| compound | space group | method | result |
|---|---|---|---|
| MnCs₂F₆ | Fm-3m, cubic | ML-hybrid DFT (HSE06) | electronic polarisability 11.6 Å³ per formula unit |
| C₁₈H₂₂Np₄O₈ | P-1, triclinic | ML-r²SCAN+rVV10 shifted to the HSE06 gap | onset of direct absorption at 1 per μm 3.13 eV |
| Rh₄NiCaO₈ | Cmm2, orthorhombic | ML-DFT (r2SCAN) | Curie Weiss temperature -19 K |
| AgSnO₅V | C2/c, monoclinic | ML-DFT (r2SCAN) | electron polaron binding 148 meV |
| Y₂La₂CN | P6₃/mmc, hexagonal | ML-DFT (r2SCAN) | lowest plasma frequency 1.92 eV |
| Cd₂N₂F | P-1, triclinic | ML-DFT (r2SCAN) | interband ε2 (3 eV) 1.76 |
| AlK₃BP₃ | P2, monoclinic | ML-r²SCAN+rVV10 and r²SCAN | strongest infrared line's intensity 1277 km/mol |
| Pd5HgAs | P4/mmm | ML-DFT (r2SCAN) | plasmonic quality −ε1/ε2 at 633 nm 0.25 |
| Pt₃Ta₄S₁₆ | C2/m, monoclinic | ML-r²SCAN+rVV10 | Young's modulus 57 GPa |
| NiNaPO₄ | R-3, rhombohedral | ML-r²SCAN+U | transverse sound speed 3.51 km/s |
| CuMg11Ni12O24 | Cm | ML-r²SCAN+U shifted to the HSE06 gap | onset of direct absorption at 1 per μm 3.30 eV |
| In₂Au₃Ba | P6/mmm, hexagonal | ML-DFT (r2SCAN) | mean sound speed 1.53 km/s |
| Y2Mg4FePt7Rh | P3m1 | ML-DFT (r2SCAN) | resistivity times mean free path along best axis 19.2 ×10⁻¹⁶ Ω m² |
| ZnCa₄Sc₂Y | R-3m, rhombohedral | ML-DFT (r2SCAN) | elastic constant (C44) 14.9 GPa |
| Sc₄O₂SSb | P-6m2, hexagonal | ML-DFT (r2SCAN) | absorption of a small sphere in water (400 to 700 nm) 25.8 μm²/μm³ |
| Co₄OF₁₁ | C2, monoclinic | ML-r²SCAN+U | vibrational free energy (1000 K) -251 meV/atom |
| CaSb₄Te₇ | P-3m1, trigonal | ML-r²SCAN+rVV10 | electron mass (in the ab plane) 0.166 m_e |
| NaSb | P4/mmm, tetragonal | ML-r²SCAN+rVV10 | absorption of a small sphere in water (700 to 1350 nm) 1.53 μm²/μm³ |
| MoSc₂O₆ | P4₂/mnm, tetragonal | ML-DFT (r2SCAN) | estimated least direct gap 2.14 eV |
| AlIn₂Au₄Sr₂ | I4/mmm, tetragonal | ML-DFT (r2SCAN) | interband ε2 (0.5 eV) 57 |
| ZnMgS₂ | P3m1, trigonal | ML-DFT (r2SCAN) | largest longitudinal d 6.3 pC/N |
| NiAl₁₅La₃Ge | P31m, trigonal | ML-DFT (r2SCAN) | least unscreened plasma energy over polarisations 2.38 eV |
| C₁₂H₁₃N₅O₂ | P-1, triclinic | ML-r²SCAN + spin-orbit coupling | conduction spin splitting coefficient α 0.0000 eV Å |
| Sb₄O₉Y₂ | R-3m, rhombohedral | ML-DFT (r2SCAN) | highest longitudinal phonon frequency at gamma 781 cm-1 |